crystalline ScZrN<sub>2</sub> gate electrode on amorphous silica / ML-r²SCAN (remark: a learned potential made the glass; this method failed a lab check) / eWF: 3.18 eV